Machine-learning estimates, not calculations

[ML-predicted DFT-HSE06] monoclinic hafnium(IV) oxide, hafnium-site zirconium adjacent to hafnium-site rhenium: pair binding energy (Re(Hf)[2−] + Zr(Hf)[0] -> (Re(Hf)–Zr(Hf))[2−], isolated defects minus complex) = 0.06 eV